Machine-learning estimates, not calculations

2H-WSe2, complex of an extra Cr atom between lattice sites and Nb on the W sublattice at nearest-neighbour separation / estimated HSE06 / binding energy (positive if they attract) (Nb_W(-1) + Cr_i(+1) → Nb_W–Cr_i(0)): 0.52 eV
4H-SiC [P63mc], nearest-neighbour pair of S substituting for Si and P substituting for C / surrogate HSE06 / binding energy (positive if they attract) (Fermi level at the conduction band's bottom): 1.12 eV
monoclinic ZrO2, Y on the Zr site paired with a Mn_i interstitial / surrogate HSE06 / neutral complex dissociation energy: 3.38 eV
rutile TiO2 [P42/mnm], Ag on Ti's site next to interstitial Cr / estimated HSE06 / complex binding energy, Ag_Ti(-3) + Cr_i(+2) → Ag_Ti–Cr_i(-1): 0.74 eV
silicon, single N interstitial paired with interstitial Co at nearest-neighbour distance / estimated HSE06 / energy released by the reaction Co_i(+1) + N_i(0) → Co_i–N_i(+1): 0.89 eV
cubic In2O3, Mo replacing an In atom next to a Si atom occupying an In site / ML-predicted HSE06 / binding energy in the neutral charge state: -0.07 eV
HfZrO4 [Pc], silver atom occupying a hafnium site next to a nitrogen interstitial, an ordered alloy / estimated HSE06 / neutral complex dissociation energy: 4.29 eV
β-Si3N4, complex of tellurium substituting for nitrogen and yttrium replacing a silicon atom / ML-HSE06 / binding energy for Te_N(-1) + Y_Si(-1) → Te_N–Y_Si(-2): 0.19 eV
α-quartz SiO2, interstitial Li next to interstitial Na / ML-HSE06 / energy lowering upon pairing, Li_i(-1) + Na_i(+1) → Li_i–Na_i(0): 2.18 eV
2H-MoS2 [P63/mmc], Nb on Mo's site next to interstitial Cu / ML-HSE06 / binding energy of the pair in charge state 0: 0.51 eV
zinc-blende GaAs, nearest-neighbor pair of a chlorine interstitial and substitutional gallium on the arsenic sublattice / surrogate HSE06 / defect-pair binding energy for Ga_As(-1) + Cl_i(+1) → Ga_As–Cl_i(0): 1.27 eV
hexagonal La2O3 [P-3m1], extra C atom between lattice sites adjacent to a single Sb atom replacing La / ML-HSE06 / binding energy (Fermi level at mid-gap): 0.71 eV